| Crystal | Space group | Method | m*_DOS (electrons) [m_e] |
|---|---|---|---|
| rhombohedral Cs4Sc3NpS8 | R-3m, no. 166 | ML-r2SCAN+rVV10 | 0.73 |
| triclinic Si20H14ClNO2 | P-1, no. 2 | ML-r2SCAN+rVV10 | 2.45 |
| monoclinic KNaNi2O4 | Pc, no. 7 | ML-r2SCAN+U | 10.2 |
| triclinic K2TiPb6O15 | P-1, no. 2 | ML-r2SCAN | 0.36 |
| orthorhombic NaBr3 | Pnma, no. 62 | ML-r2SCAN+rVV10 | 8.7 |
| triclinic Ge14H15N5Si4 | P-1, no. 2 | ML-r2SCAN+rVV10 | 1.56 |
| monoclinic C3H9Cl2AgSrTe2 | P21/c, no. 14 | ML-r2SCAN+rVV10 | 1.44 |
| monoclinic HCl | C2/c, no. 15 | ML-r2SCAN+rVV10 | 0.55 |
| orthorhombic Ac4La2Cu3BiSb2Se15 | Pnma, no. 62 | ML-r2SCAN+rVV10 | 1.34 |
| Ca2Mo2PoSeF2 | P4mm | ML-r2SCAN | 1.77 |
| rhombohedral GdLaGa2O2Te2 | R-3, no. 148 | ML-r2SCAN | 3.6 |
| cubic Ca2HfZrF12 | I-43m, no. 217 | ML-r2SCAN | 19.4 |
| rhombohedral Rb3B6O10I | R3m, no. 160 | ML-r2SCAN | 0.51 |
| monoclinic ScNb3O9 | C2/m, no. 12 | ML-r2SCAN+U | 1.11 |
| Na2KAlH6 | Fm-3m | ML-r2SCAN | 0.47 |
| tetragonal K4CdV5O15Cl | P4, no. 75 | ML-r2SCAN | 12.7 |
| monoclinic N4H16B10 | C2/c, no. 15 | ML-r2SCAN+rVV10 | 3.1 |
| triclinic C11H12ClF3N2O2RuS | P-1, no. 2 | ML-r2SCAN+rVV10 | 9.0 |
| orthorhombic Li5PS4F2 | Amm2, no. 38 | ML-r2SCAN | 1.05 |
| rhombohedral Sr2NH | R-3m, no. 166 | ML-r2SCAN | 1.78 |
| triclinic KZn3InS5 | P1, no. 1 | ML-r2SCAN | 0.255 |
| tetragonal PdMnPbO6 | P42nm, no. 102 | ML-r2SCAN+U | 0.73 |
| monoclinic La2HfO5 | C2/c, no. 15 | ML-r2SCAN | 1.08 |
| trigonal CaAlGeH | P3m1, no. 156 | ML-r2SCAN | 1.24 |
| tetragonal Sr2AlTaS6 | P4/mmm, no. 123 | ML-r2SCAN | 0.58 |
| Sr4Cu3SnO9 | P1 | ML-r2SCAN | 4.0 |
| triclinic Sr2Ni7F18 | P-1, no. 2 | ML-r2SCAN+U | 12.9 |
| triclinic Si11H24BrNO2 | P-1, no. 2 | ML-r2SCAN+rVV10 | 3.4 |
| triclinic C18H10As4O4Ba | P-1, no. 2 | ML-r2SCAN+rVV10 | 4.3 |
| K8V4H15Cl5 | Pna21 | ML-r2SCAN+U+rVV10 | 10.5 |
| rhombohedral Sr2TeS | R-3m, no. 166 | ML-r2SCAN+rVV10 | 0.94 |
| tetragonal Nb2VO6 | P42/mnm, no. 136 | ML-r2SCAN+U | 2.8 |